| crystal | symmetry | case | theory | remark | result |
|---|---|---|---|---|---|
| CaPtRh₂ | Cmcm | - | ML-r2SCAN | - | first (lowest) plasmon energy 10 eV |
| Ba₂Cd₂SiS₆ (100) surface | P-4m2 | from the bulk band edges | ML-r²SCAN+rVV10 | - | E_vac − E_CBM 3.3 eV |
| SnWN₂ | P6₃/mmc | - | ML-r2SCAN | - | cell volume per atom 13 A^3/atom |
| CeTh2MgV2O12 | P-1 | - | ML-r²SCAN with spin–orbit coupling | - | valence-band spin-splitting coefficient α 0.000 eV Å |
| Sr₃Cu₂O₄ | Cm | - | ML-r2SCAN | - | μ_0M 0.00 T |
| Ti₆In₂N | Fm-3m | - | ML-r2SCAN | - | interband ε_2 at 0.5 eV 55 |
| AcMgSc₂Pt₃ | F-43m | - | ML-r2SCAN | - | mass per unit volume 10 g/cm³ |
| P63/mmc V2AlC(10-10) on P63/mmc Zr2N2S(0001) | - | - | ML-r²SCAN+rVV10 with HSE06 band edges | this method failed a lab check | p-type Schottky barrier height 1.5 eV |
| V₆Pt₅Ga | P2/m | - | ML-r2SCAN | - | single-crystal elastic constant C13 127 GPa |
| LiGeVF₆ | P312 | - | ML-r²SCAN+U | - | valence band DOS mass 3.5 m₀ |
| ordered Hg₀.₅Zn₀.₅Se | C2/c | - | ML-r2SCAN | - | A^U 1.8 |
| Ce₃Cu₃Sb₄ | I-43d | absolute temperature 300 K | ML-r²SCAN+rVV10 | - | percentage of the inverse lifetime of heat-carrying phonons due to four-phonon collisions 4.9 |
| YNbON₂ | Pmc2₁ | - | ML-r2SCAN | - | cell volume per atom 13 A^3/atom |
| Au (111) with a Zn (10-10) overlayer | - | - | ML-r²SCAN+rVV10 | - | V_CPD -0.9 eV |
| SrBiVO5 | P-1 | - | ML-r2SCAN | - | α_e 5 |
| Sr₄Si₂Ga | R-3m | - | ML-r2SCAN | - | solar absorptivity of the opaque material 56 % |